Predictions of a model fitted to DFT (not first-principles results).

[ML-r2SCAN+rVV10] TlV2Cl8 (P4/mmm): elastic modulus c11 = 33 GPa
[ML-r2SCAN] NiRh2ZnC (P4/mmm, tetragonal): elastic modulus c11 = 402 GPa
[ML-r2SCAN+U] Ba3CaSb2O9 (P63/mmc, hexagonal): elastic modulus c11 = 173 GPa
[ML-r2SCAN] Sc5OsCu4 (P4/mmm, tetragonal): elastic modulus c11 = 172 GPa
[ML-r2SCAN+U] Dy2Ni(SO4)2(TeO3)2 (P-1, triclinic): elastic modulus c11 = 109 GPa
[ML-r2SCAN+rVV10] AgBi5Se8 (P-42m, tetragonal): elastic modulus c11 = 59 GPa
[ML-r2SCAN] NiV3S6 (P-1): elastic modulus c11 = 129 GPa
[ML-r2SCAN] LaIrCuGe2 (I-4m2, tetragonal): elastic modulus c11 = 181 GPa